Predictions of a model fitted to DFT for known or invented materials

ML-r2SCAN meta-GGA run on Sc3Pd4Al (I4/mmm) finished: width of hyperbolic range = 0.00 eV
ML-r2SCAN with spin–orbit coupling run on Ba2V4Te3O18 (C2/c) finished: valence spin splitting coefficient α = 0.000 eV Å
ML-r2SCAN meta-GGA run on CoK2F4 (I4/mmm, #139), temp. 300 K finished: lattice thermal conductivity = 2.5 W/(m K)
ML-r2SCAN meta-GGA run on Ru2PdZn3 (Cmmm) finished: reflectance (633 nm) = 55 %